Within ML-r²SCAN, Sr₂LaGa₃Sn₄ (P-4m2) is found to have an elastic constant (C33) of 72 GPa.